- BaTi0.75Zr0.25O3–Ca0.5Ba0.5ZrO3 heterointerface on a (001) BaSn0.75Ti0.25O3 substrate: an ML model of a dielectric-dependent hybrid + SOC (remark: this method failed a lab check) barrier height for electrons going from BaZr0.25Ti0.75O3 to Ba0.5Ca0.5ZrO3 1.69 eV
- Ba0.5Pb0.5Hf0.75Sn0.25O3–Pb0.5Sr0.5TiO3 heterointerface on a (001) YLuO3 substrate: an ML model of a dielectric-dependent hybrid + SOC (remark: this method failed a lab check) barrier height for electrons going from Ba0.5Pb0.5Hf0.75Sn0.25O3 to Sr0.5Pb0.5TiO3 -1.15 eV